Estimates, from a fitted model

# ML-estimated elastic constant C44 [GPa]; ML-estimated total thermal conductivity [W/(cm K)]; ML-estimated Hill shear modulus [gigapascals]; ML-estimated volume per atom [Å³]
Ce0.7La0.3O1.915, 58 0.066 75 14.05
K3Li2I3O10, 13 0.0084 14 17.10
Zn0.97Sn0.03, 40 0.73 40 15.46
Ge6P (P6/mmm, no. 191), 38 0.108 44 21.1
LuCo4Sb, 71 0.107 59 14.36
GaCoW2 (Fm-3m, no. 225), 110 0.238 90 13.94
Al0.8Co6.32W0.352V0.528, 140 0.148 90 11.54
Ce7O11, 53 0.0345 52 15.92
SrTaV, 15 0.075 24 24.4
Ti0.34V0.66, 31 0.160 32 15.28
HoIr2Pt0.2B1.8C, 60 0.136 90 12.59
Cs2RuF6, 11 0.0100 9 19.22
Cd2Si, 33 0.074 33 21.9
PdZn2, 39 0.83 37 14.93
CoFe4, 120 0.80 78 11.79
Zr0.2In0.8, 32 0.337 32 22.9